Machine-learning estimates, not calculations

The complex formed by a substitutional S impurity at the N site and a substitutional Cl impurity at the N site (SN–ClN) in hexagonal GaN was studied in ML-estimated HSE06 hybrid DFT, where its E_bind ((Cl_N-S_N)³⁺ formed from Cl_N²⁺ + S_N⁺, isolated defects minus complex) equals -0.86 eV. Within ML-estimated r2SCAN meta-GGA, Bi hopping between interstitial positions in 4H-SiC (singly positive) is found to have a migration barrier of 2.54 eV. Within ML-predicted HSE06 hybrid DFT, the complex formed by a substitutional Pd dopant and a substitutional N dopant (PdSi–NSi) in diamond cubic Si is found to have an E_bind (Fermi level at the valence band maximum, isolated defects minus complex) of 1.09 eV. Within estimated HSE06 hybrid DFT, the complex formed by a substitutional P impurity at the Se site and a substitutional N impurity at the Se site (PSe–NSe) in 2H-WSe₂ (remark: shallow levels aren't counted) is found to have a charge-state transition level (0/−) referenced to the VBM of 0.47 eV. The complex formed by a substitutional Sc impurity at the Ga site and a substitutional Ag impurity at the Ga site (ScGa–AgGa) in β-Ga₂O₃ was studied in ML-HSE06 hybrid DFT, where its E_bind (Fermi level at the host's own trapped hole's level, isolated defects minus complex) equals 0.04 eV. O on Hf's site next to interstitial H in HfO2 in Pca21 was studied in estimated HSE06 hybrid DFT (remark: shallow levels aren't counted), where its charge-state transition level (2+/+) referenced to the VBM equals 1.12 eV. The complex formed by a substitutional K impurity at the Sn site and a substitutional Al impurity at the Sn site (KSn–AlSn) in alpha-SnO in P4/nmm was studied in ML-HSE06 hybrid DFT, where its E_bind ((Al_Sn-K_Sn)²⁻ formed from Al_Sn⁻ + K_Sn⁻, isolated defects minus complex) equals -0.01 eV. La on Si's site next to S on N's site in Si2N2O in Cmc21 was studied in surrogate HSE06 hybrid DFT, where its E_bind (Fermi level in the middle of the gap, isolated defects minus complex) equals 1.36 eV.